* amorphous Cu0.31Si0.44B0.25 (2.317 g/cc): ML-r2SCAN+rVV10 (remark: a learned potential made the glass) ΔE_form 0.27 eV per atom
* Cs4TeO5 (I4): ML-r2SCAN+rVV10 shear modulus of elasticity 13.1 GPa
* GaZn2Rh (Cmme): ML-r2SCAN compression modulus 148 GPa
* HgFr2Se2 (Pbam), Hg on the Se site: ML-HSE06 (remark: further charges may be stable) (0/1-) CTL above the VBM 2.27 eV
* amorphous Si62Fe16Y13Zr9 oxide: ML-r2SCAN+rVV10 (remark: a learned potential made the glass) elastic modulus (E) 74 GPa
* BiLaC (P4_2/mmc): ML-PBEsol compression modulus 62 GPa
* RhTl gate on a-ZrO2: ML-r2SCAN (remark: a learned potential made the glass; this method failed a lab check) gate electrode EWF 4.10 eV
* GaAs0.25Sb0.75/In0.25Al0.75As0.6875Sb0.3125, strained to GaAs0.25Sb0.75 (001): ML-HSE06+SOC (remark: this method failed a lab check) VBO (GaAs0.25Sb0.75 − In0.25Al0.75As0.6875Sb0.3125) 0.55 eV
* CuBaF6 (C2/m): ML-HSE06 ε∞ 3.46
* ZrBiF7 (P2_1): ML-r2SCAN εs 13.3
* ThAg2Sn (Fm-3m): ML-r2SCAN bulk resistivity at room temperature 23.2 micro-ohm cm
* ScCuCaS3 (P2_1/m), substitutional Zr on the Sc site: ML-HSE06 (remark: further charges may be stable) (0/1-) CTL above the VBM 1.64 eV
* Ru(0001) in contact with Ca-terminated CaTiO3(010) (orthorhombic perovskite type): ML-r2SCAN+rVV10 with HSE06 band edges ΦBn 1.05 eV
* HgKIBr2 (P2_1/m): ML-r2SCAN+rVV10 ΔEf -1.03 eV per atom
* Mg2BaSb2 (P-3m1), (10-11) surface plane, from the bulk band edges: ML-r2SCAN+rVV10 ionisation energy 3.86 eV
* amorphous Ga0.15Ge0.24Te0.2S0.41: ML-r2SCAN+D3 (remark: a learned potential made the glass) energy of formation per atom -0.31 eV per atom